Q: What does ML-DFT-r2SCAN give for Sm3TmTi2O10 (space group P4/mmm, No. 123)?
A: The static dielectric constant ε_0 is 36.4.

Q: What does ML-DFT-r2SCAN give for Tl2InGa4Au5 (space group Fm-3m)?
A: The bulk resistivity at room temperature is 25.1 μΩ·cm.

Task: estimate the ML-r2SCAN+rVV10 with HSE06 band edges result for interstitial O in C6H8CaN2O8S2 (space group P-1) (in the growth that favours it most) (remark: further charges may be stable).
Answer: midgap formation energy 2.12 eV

Q: What does ML-r2SCAN+rVV10 give for Ga2Sn2O3 (space group P-1, No. 2)?
A: The shear modulus is 29.1 GPa.

Task: estimate the ML-DFT-r2SCAN result for BaYGe4 (space group P4bm).
Answer: average linear thermal expansion coefficient at 300 K 16.5 10⁻⁶/K

Q: What does ML-r2SCAN+rVV10 with HSE06 band edges give for P21/c Pd7Se2(10-1) on F-43m BAs(110) (remark: this method failed a lab check)?
A: The n-type SBH is 1.35 eV.

Q: What does ML-DFT-HSE06 give for interstitial H in YMoN3 (space group R3c) (remark: further charges may be stable)?
A: The charge-state transition level (+1/0) referenced to the VBM is 2.23 eV.

Task: estimate the ML-r2SCAN+rVV10 result for C30H28N2NiP4 (space group P-1, No. 2).
Answer: effective mass of a hole (m*_h) 16.5 m0

Task: estimate the ML-DFT-r2SCAN result for La2Pd3Al5(100) surface (space group Ibam, No. 72).
Answer: surface energy γ 1.29 J m-2

Task: estimate the ML-DFT-r2SCAN result for Ba2MgGa2P4 (space group C2/m, No. 12).
Answer: formation enthalpy -0.90 eV atom⁻¹

Task: estimate the ML-DFT-HSE06 result for Rb2PtS2 (space group Immm).
Answer: estimated band gap 2.42 eV

Task: estimate the ML-PBE0 result for LaIrO3 (space group Pnma, No. 62).
Answer: estimated band gap 3.08 eV

Task: estimate the ML-r2SCAN+U and HSE06 result for CsNi3FeO8 (space group R-3m, No. 166).
Answer: clamped-ion dielectric permittivity ε(∞) 5.52

Q: What does ML-DFT-HSE06 give for LiNbO3 (space group Pna21, No. 33)?
A: The estimated band gap is 4.69 eV.

Task: estimate the ML-r2SCAN+rVV10 result for a-S48As41Sb11 (remark: a learned potential made the glass).
Answer: Young's modulus E 17.5 GPa

Task: estimate the ML-DFT-r2SCAN result for LiBa3Zr3NbO12 (space group P21, No. 4).
Answer: formation enthalpy -3.39 eV atom⁻¹

Task: estimate the ML-r2SCAN+rVV10 result for P4/mmm MnAl(201) with an I4/m Ti5Se4(100) overlayer, coincidence cell 2 (remark: this method failed a lab check).
Answer: ideal work of separation 1.22 J m-2

Q: What does ML-r2SCAN+rVV10 give for Ca2Sr2AsPH2(102) surface (space group P21, No. 4)?
A: The ionization potential (IP) is 3.36 eV.

Q: What does ML-r2SCAN with HSE06's shift give for a-ZnO-SiO2-WO3 (molar ratio 53:24:23) (remark: a learned potential made the glass; this method failed a lab check)?
A: The estimated E_g (Tauc) is 4.31 eV.

Q: What does ML-DFT-r2SCAN give for crystalline HfOs on amorphous ZrO2 (remark: a learned potential made the glass; this method failed a lab check)?
A: The effective metal work function is 3.72 eV.

Q: What does ML-r2SCAN+rVV10 give for KTlSnSe5 (space group I4/mcm, No. 140)?
A: The effective mass of a hole (m*_h) is 0.84 m0.

Q: What does ML-r2SCAN with HSE06's shift give for a-GeO2-SiO2 (25 mol% SiO2, balance GeO2) (remark: a learned potential made the glass; this method failed a lab check)?
A: The estimated E_g (Tauc) is 5.22 eV.

Q: What does ML-r2SCAN+rVV10 give for CuAuSe (space group Cmcm, No. 63)?
A: The estimated band gap is 0.26 eV.

Task: estimate the ML model of the study of adsorption in HSE06 (starting from r2SCAN's structures) result for TaVSnO7(100) surface (space group P213, No. 198).
Answer: nitrogen adsorption energy calculated with the HSE06 hybrid functional 2.22 eV